Surrogate-model predictions:

[ML-r2SCAN + spin-orbit coupling] Cu2ZnSe2 (Pnnm): conduction spin splitting = 0.0 meV
[ML-r2SCAN + spin-orbit coupling] Cs4InAuRh2 (C2/m): conduction spin splitting = 0.0 meV